Surrogate-model predictions

With ML-predicted r²SCAN+rVV10, we obtain for the hexagonal Re(0001)/tetragonal Ta2Ni(110) interface a work per unit area to separate the interface into two free surfaces of 5.59 J/m^2.
With ML-predicted r²SCAN+rVV10, we obtain for the rhombohedral NiS(02-21)/cubic Rb2PtCl6(110) interface (remark: this method failed a lab check: work of separation) a work per unit area to separate the interface into two free surfaces of 0.34 J/m^2.
Calculations on the tetragonal ZnF2(100)/trigonal BiPO4(10-10) interface with ML-predicted r²SCAN+rVV10 yield a work per unit area to separate the interface into two free surfaces of 0.8 J/m^2.
With ML-predicted r²SCAN+rVV10, we obtain for Pm-3m HfRu(111) on I-42m Cu2HgGeS4(001) (remark: this method failed a lab check: work of separation) a work per unit area to separate the interface into two free surfaces of 2.76 J/m^2.
Calculations on the cubic ScPt3(100)/rhombohedral MoB2(10-14) interface with ML-predicted r²SCAN+rVV10 yield a work per unit area to separate the interface into two free surfaces of 3.63 J/m^2.
Calculations on a film of Sr(111) on VSi-terminated A15-structured V3Si(001) with ML-predicted r²SCAN+rVV10 (remark: this method has passed no lab check, and failed one on pairs that react) yield a reversible work per unit area to separate the interface into two free surfaces of 1.92 J/m^2.
Calculations on the B2 TbZn(110)/L12 ScRh3(100) interface with ML-predicted r²SCAN+rVV10 yield a work per unit area to separate the interface into two free surfaces of 4.12 J/m^2.
Calculations on the tetragonal InBi(102)/orthorhombic Pd3B(010) interface with ML-predicted r²SCAN+rVV10 yield a work per unit area to separate the interface into two free surfaces of 2.07 J/m^2.